Values estimated by a neural network (not calculations).

ML-r²SCAN+rVV10 run on Ni3Se23Sn8 in P3, no. 143 finished: size of the spin polarisation at Fermi level = 4 %
ML-DFT (r2SCAN) run on Au10Ga3Mo in P2, no. 3 finished: size of the spin polarisation at Fermi level = 0 %
ML-DFT (r2SCAN) run on SrMn3Te12PtAu in Fdd2 finished: size of the spin polarisation at Fermi level = 4 %
ML-DFT (r2SCAN) run on Ba4FeZn3 in P2/m finished: size of the spin polarisation at Fermi level = 1 %